ML-r²SCAN predicts that BaCa2Mg2In2Cu (P-3c1) has an interband ε2 (0.75 eV) of 38.4. ML-r²SCAN gives CuCa2Os2 (P4/mbm, tetragonal) an interband ε2 (0.75 eV) of 15.6.